Estimates for ideal, clean interfaces

film of Pt(110) [Fm$\bar{3}$m] on Tb$_2$O$_2$Te(103) [I4/mmm]
functional: ML-r2SCAN+rVV10
remark: this method failed a lab check: work of separation
work of interfacial separation: 2.3 J/m^2

film of CuNbO$_3$(110) [C2/m] on CdTe(110) [F$\bar{4}$3m]
functional: ML-r2SCAN+rVV10
work of interfacial separation: 0.5 J/m^2

film of SmRh(100) [Pm$\bar{3}$m] on RbI(100) [Fm$\bar{3}$m]
functional: ML-r2SCAN+rVV10
remark: this method failed a lab check: work of separation
work of interfacial separation: 0.6 J/m^2

film of Rh$_2$P(110) [Fm$\bar{3}$m] on ErMg(110) [Pm$\bar{3}$m]
functional: ML-r2SCAN+rVV10
work of interfacial separation: 3.8 J/m^2

film of PtTe(0001) [R$\bar{3}$m] on MgCu$_2$(110) [Fd$\bar{3}$m]
functional: ML-r2SCAN+rVV10
work of interfacial separation: 1.6 J/m^2

film of V$_5$Si$_3$(100) [I4/mcm] on Co(10$\bar{1}$1) [P6$_3$/mmc]
functional: ML-r2SCAN+rVV10
work of interfacial separation: 4.6 J/m^2

film of Ba$_2$SnO$_4$(001) [I4/mmm] on BeSe(100) [F$\bar{4}$3m]
functional: ML-r2SCAN+rVV10
work of interfacial separation: 1.2 J/m^2

film of PtTe$_2$(0001) [P$\bar{3}$m1] on VIr$_3$(111) [Pm$\bar{3}$m]
functional: ML-r2SCAN+rVV10
work of interfacial separation: 2 J/m^2

film of CaMg$_2$As$_2$(10$\bar{1}$1) [P$\bar{3}$m1] on RbNdSe$_2$(10$\bar{1}$1) [R$\bar{3}$m]
functional: ML-r2SCAN+rVV10
work of interfacial separation: 0.6 J/m^2

film of Re(0001) [P6$_3$/mmc] on B$_{13}$C$_2$(0001) [R$\bar{3}$m]
functional: ML-r2SCAN+rVV10
work of interfacial separation: 5.8 J/m^2

film of Ru(10$\bar{1}$1) [P6$_3$/mmc] on As$_2$Te$_3$(100) [C2/m]
functional: ML-r2SCAN+rVV10
remark: this method failed a lab check: work of separation
work of interfacial separation: 3 J/m^2

film of ZnAl$_2$Te$_4$(100) [I$\bar{4}$] on KGa$_3$(112) [I$\bar{4}$m2]
functional: ML-r2SCAN+rVV10
work of interfacial separation: 0.8 J/m^2

film of ZrSe$_3$(001) [P2$_1$/m] on FeS$_2$(100) [Pa$\bar{3}$]
functional: ML-r2SCAN+rVV10
work of interfacial separation: 0.3 J/m^2

P4/mmm FePt(100) on I-42m V3S(110)
functional: ML-r2SCAN+rVV10
work of interfacial separation: 4 J/m^2

film of Ni$_2$In$_3$(10$\bar{1}$0) [P$\bar{3}$m1] on PdGe(111) [Pnma]
functional: ML-r2SCAN+rVV10
work of interfacial separation: 2.3 J/m^2

film of Hf$_5$Al$_3$N(10$\bar{1}$0) [P6$_3$/mcm] on YPd$_3$(100) [Pm$\bar{3}$m]
functional: ML-r2SCAN+rVV10
work of interfacial separation: 4.1 J/m^2